These calculated values have been blurred a little, so none is exact

crystal & symmetry & case & theory & remark & result \\
\hline
HfO2 & Pca21 & substitutional Sc on the Hf site paired with Sc at a site normally held by Hf at nearest-neighbour distance & approximate HSE06 & the host may rearrange around Sc_Hf–Sc_Hf(+1); the host may rearrange around Sc_Hf(+1) & binding energy (positive if they attract) (Sc_Hf(0) + Sc_Hf(+1) → Sc_Hf–Sc_Hf(+1)) 0.98 eV \\
α-Al2O3 & - & complex of Ge replacing an Al atom and Hf at an Al site & approximate HSE06 & - & binding energy (Fermi level at mid-gap) -0.55 eV \\